- monoclinic ordered CaI₁.₅Br₀.₅ (#12): ML-HSE06 estimated E_gap 4.67 eV
- tetragonal Mg₂TePo (#122): ML-HSE06 estimated E_gap 2.47 eV
- tetragonal NaMgYF₆ (#102): ML-HSE06 estimated E_gap 9.28 eV
- triclinic SnGeO₂F₄ (#2): ML-HSE06 estimated E_gap 4.39 eV